Surrogate-model predictions

| formula | theory | remark | ideal work of separation (W$_{sep}$) [J/m²] |
|---|---|---|---|
| ZrB$_2$ (11$\bar{2}$0) (P6/mmm) on top of YNiBi (110) (F$\bar{4}$3m) | surrogate r2SCAN+rVV10 | this method failed a lab check: work of separation | 2.54 |
| SrZrO$_3$ (010) (Pnma) on top of BaWO$_4$ (001) (I4$_1$/a) | surrogate r2SCAN+rVV10 | - | 1.42 |